Neural-network predictions for materials that may not exist

Calculations on Ca3Eu3Mg3In9Ag8Ge6 in Pmmn with ML-DFT (r2SCAN) yield a R at the reflectance dip of 53 %.